At the ML-r2SCAN meta-GGA level, the (110) surface of EuRhIn [Cmmm] shows a surface energy per unit area of 1.00 J/m².